Compound	Space group	Case	Theory	Remark	Result
SiGe (71.875% Ge)/SiGe (56.25% Ge) heterostructure, (110) orientation, at the in-plane lattice constant of Si0.8125Ge0.1875	-	-	ML-HSE06 + spin-orbit coupling	this method failed a lab check	CBM of the second layer relative to the first layer -0.02 eV
Rb2TeBr6	Fm-3m	-	ML-r2SCAN+rVV10	-	effective mass of holes 1.48 m_0
trigonal Ba4TiGe3Si12O36	P312	-	ML-DFT (r2SCAN)	-	electronic dielectric permittivity ε_el (r2SCAN meta-GGA) 2.89
tetragonal Ba3TiO5	P4/mmm	(112) facet	ML-DFT (r2SCAN)	-	ionisation energy 2.65 eV
tetragonal Au12Cu3Al	P4/mmm	-	ML-DFT (r2SCAN)	-	estimated band gap 0.00 eV
melt-quenched amorphous HfO2–SiO2–Sc2O3 (56.2 mol% HfO2, 35.7 mol% SiO2, 8.1 mol% Sc2O3)	-	-	ML-DFT (r2SCAN)	a learned potential made the glass	DC dielectric constant 12.6
monoclinic K2SnSi3As6	C2/c	neutral K vacancy, under potassium-rich conditions	ML-r2SCAN+rVV10	-	defect formation enthalpy ΔH_f 2.42 eV
orthorhombic BaSi2O5	Pnma	Al at the Si position	ML-hybrid DFT (HSE06)	further charges may be stable	ε(0/+) − E_v 0.20 eV
Al solute in Au at 400 K	-	-	ML-DFT (r2SCAN)	-	free energy of grain boundary segregation -0.28 eV
orthorhombic VAsO4	Pnna	-	ML-DFT (r2SCAN)	-	effective mass of holes 2.46 m_0
orthorhombic Y2AuNiGe4	Amm2	-	ML-DFT (r2SCAN)	-	ħω_p 3.97 eV
melt-quenched amorphous SnO2–Al2O3 (94.2 mol% SnO2, 5.8 mol% Al2O3)	-	-	ML-DFT (r2SCAN)	a learned potential made the glass	DC dielectric constant 14.2